Approximate values: calculated results with some random noise added.

For reference, the approximate DFT-r2SCAN segregation energy per point defect for the Cu Σ3(110) twist GB containing a monovacancy on the small-volume site is about -1.20 eV.
The entry for Ca on Al's site next to Si on Al's site in wurtzite AlN (P63mc) records the approximate DFT-HSE06 binding energy of the complex (neutral defects, energy cost of separating the pair) as about 5.61 eV.
In the approximate DFT-HSE06 description of a C-for-Al substitution complexed with a La-for-Al substitution in corundum (Al₂O₃), the binding energy of the complex (neutral defects, energy cost of separating the pair) is about 1.3 eV.
The approximate DFT-HSE06 result for the migration barrier in all three dimensions of interstitial Na diffusion in Si (+1 charge state) is 1.32 eV.
For a system consisting of F-43m ScPdSb(110) on Fm-3m CaF2(110), the approximate r2SCAN+rVV10 with HSE06 band edges CBO (ScPdSb − CaF₂) is -1.7 eV.
With the approximate DFT-r2SCAN functional, the ε(2+/+) − Ev for an Al-for-Hf substitution complexed with a La-for-Hf substitution in ordered Hf₀.₅Zr₀.₅O₂ (Pc, modeled as an ordered alloy) (remark: the host may rearrange around Al_Hf–La_Hf(+2); the host may rearrange around Al_Hf–La_Hf(+1)) works out to -0.65 eV.
Next is tellurium occupying the arsenic site at the boundary between the In₀.₂₅Ga₀.₇₅As layer and the underlying GaAs(001) (0.78×10¹⁴ atoms/cm²), where approximate DFT-r2SCAN puts the interface segregation energy with respect to a bulk-like site in In₀.₂₅Ga₀.₇₅As at 0.08 eV.
Property: ideal work of separation (W_sep); system: tetragonal MoO₂(101) with a cubic LaPt₂(111) overlayer; approximate r2SCAN+rVV10 value: 4.47 J/m².
For the metastable ε(2+/+) − Ev of a P-for-Si substitution complexed with a H interstitial in sinoite (Si₂N₂O) (remark: P_Si–H_i(+2) is lower with its parts further apart), approximate DFT-r2SCAN yields about 2.83 eV.
The migration barrier in all three dimensions obtained with approximate DFT-r2SCAN for interstitial Ag diffusion in C (Fd3̄m, diamond-cubic, neutral, unpaired electrons: 3) (remark: If the spin changes on the way, to 1 unpaired electrons, the barrier in r2SCAN could be as low as 4.51 eV; If the spin changes on the way, to 1 unpaired electrons, the barrier in HSE06 could be as low as 4.36 eV) is about 6.30 eV.
Approximate DFT-HSE06 | interstitial Fe diffusion in Y₂O₃ (Ia3̄, bixbyite, neutral, unpaired electrons: 2) | migration barrier in all three dimensions | 0.5 eV
Within the approximate r2SCAN (VASP, relaxed) approximation, the energy change on segregation from the bulk for P_Ge at the a-Ti₀.₅₀Ge₀.₅₀/Ge contact (plane 2, site 2, 4 Ge neighbours, sample 1) takes the value about -0.38 eV.
For a F-for-O substitution complexed with an Al-site vacancy in rhombohedral perovskite AlLaO₃ (remark: the host may rearrange around F_O–v_Al(0)), we find the approximate DFT-HSE06 binding energy of the complex (neutral defects, energy cost of separating the pair) to be 5.3 eV.
The approximate DFT-r2SCAN value of the interface segregation energy with respect to a bulk-like site in Si₀.₅Ge₀.₅ for Ga replacing Ge or Si at the interface between Si₀.₅Ge₀.₅ and the Si(111) substrate (1.95×10¹⁴ atoms/cm²) (remark: the alloy is an ordered stand-in) is about 0.04 eV.
Our approximate DFT-r2SCAN estimate of the binding energy of the complex ((Na(Sn)-Hᵢ)× from Na(Sn)′ + Hᵢ•, energy cost of separating the pair) for Na on Sn's site next to interstitial H in α-SnO (P4/nmm) is about 0.4 eV.
Method: approximate DFT-HSE06; property: ε(+/0) − Ev; structure: Cd on In's site next to P on In's site in zinc-blende InP (F-43m); value: about 0.8 eV.
